Machine-learning estimates, not calculations

Calculations on interstitial Co beside Be substituting for In in zinc-blende InP in F-43m with estimated HSE06 yield a binding energy with the Fermi level at the valence band's top of 1 eV.

Calculations on a Ga_Al substitution paired with lithium substituting for aluminum in θ-Al2O3 with estimated HSE06 yield a neutral-state association energy of -0.05 eV.

Calculations on Ba on W's site next to P on W's site in tungstenite (WS2) in P63/mmc with ML-estimated HSE06 yield a pair binding energy at total charge -1 of 1.21 eV.

Calculations on Cu on the Hf site next to Lu at a Hf site in hafnon (HfSiO4) with ML-predicted HSE06 yield a pair binding energy for a Fermi level at the conduction band's bottom of -0.78 eV.

Calculations on Ca substituting for Al as a nearest neighbour of Ga at a site normally held by N in wurtzite AlN with ML-predicted HSE06 yield a binding energy (positive if they attract) (Ca_Al(+1) + Ga_N(+4) → Ca_Al–Ga_N(+5)) of 2.63 eV.

Calculations on W on Zn's site next to interstitial Se in zinc-blende ZnSe with ML-predicted HSE06 yield a E_B (neutral) of 0.8 eV.

With ML-HSE06, we obtain for a W atom occupying a B site beside La replacing a B atom in BN in F-43m a stabilization energy of the pair in La_B(0) + W_B(+3) → La_B–W_B(+3) of 0.61 eV.

Calculations on one Pd atom in place of a host Si atom and one B atom in place of a host Si atom on neighbouring sites in diamond cubic Si in Fd-3m with ML-HSE06 yield a binding energy (positive if they attract) (B_Si(-1) + Pd_Si(0) → B_Si–Pd_Si(-1)) of 0.1 eV.